Neural-network predictions (not simulated directly)

crystal; functional; remark; total dielectric constant (electronic + ionic)
glassy Hf16.9Al16.1Sr4.5O62.5; ML-DFT (r2SCAN); a learned potential made the glass; 13.7
amorphous Si47C36H17 at 2.502 g/cm³; ML-DFT (r2SCAN); a learned potential made the glass; 11.1
glassy Hf23.4Al9Mg3.6O64; ML-DFT (r2SCAN); a learned potential made the glass; 16.1
amorphous Zr45Ta34Nb12Bi9 oxide; ML-DFT (r2SCAN); a learned potential made the glass; 22.2
glassy Mg32.2Nb10.2O57.6; ML-DFT (r2SCAN); a learned potential made the glass; 14.6
glassy P18.7Si11.5O69.8; ML-DFT (r2SCAN); a learned potential made the glass; 4.54
glassy Si20Na14.2Al7.5O58.3; ML-DFT (r2SCAN); a learned potential made the glass; 5.79
amorphous Zr53La30Y17 oxide; ML-DFT (r2SCAN); a learned potential made the glass; 23.5
glassy Al26.4Zr6.4Si4.9O62.3; ML-DFT (r2SCAN); a learned potential made the glass; 10.0
amorphous Ti74La26 oxide; ML-DFT (r2SCAN); a learned potential made the glass; 28.8
amorphous In54Se19Sn13Zn14 oxide; ML-DFT (r2SCAN); a learned potential made the glass; 14.5
amorphous Si75N25 at 2.272 g/cm³; ML-DFT (r2SCAN); a learned potential made the glass; 14.0
amorphous H40Si30N20O10 at 2.124 g/cm³; ML-DFT (r2SCAN); a learned potential made the glass; 5.34
glassy Si19.8Al12.3B4O64; ML-DFT (r2SCAN); a learned potential made the glass; 4.75
glassy Zn12Sn11.7Ga8.9Zr6.2O61.2; ML-DFT (r2SCAN); a learned potential made the glass; 15.2
glassy In21.1Ga17.5Sn1.2O60.2; ML-DFT (r2SCAN); a learned potential made the glass; 14.3
glassy Hf17Zr9La8.7O65.2; ML-DFT (r2SCAN); a learned potential made the glass; 22.0
glassy zinc-germanium-selenium (15 at.% Zn, 15 at.% Ge and 70 at.% Se); ML-DFT (r2SCAN); a learned potential made the glass; 9.5
amorphous Ba42Ti39Mg19 oxide; ML-DFT (r2SCAN); a learned potential made the glass; 14.8
glassy La17.8Al10.6Si7.6Hf6.4O31.7N25.9; ML-DFT (r2SCAN); a learned potential made the glass; 19.1
glassy Si34.3Al2.6O44.2N18.9; ML-DFT (r2SCAN); a learned potential made the glass; 5.35
glassy Hf17.1Zr6.6Ti6.3Mg4.9O65; ML-DFT (r2SCAN); a learned potential made the glass; 20.8
amorphous S59Mg41 oxide; ML-DFT (r2SCAN); a learned potential made the glass; 5.87
amorphous Al73Si21Hf6 oxynitride with 26% N; ML-DFT (r2SCAN); a learned potential made the glass; 9.1